Machine-learning estimates, not calculations

Within ML-estimated HSE06, Lu on Hf's site next to W on Hf's site in HfO2 [Pca21] (remark: shallow levels aren't counted) is found to have a transition level above valence band (-1/-2) of 4.98 eV.